- amorphous Ge8Sb7Te76S9: ML-r2SCAN with HSE06's shift (remark: a learned potential made the glass; this method failed a lab check) predicted Tauc gap 0.58 eV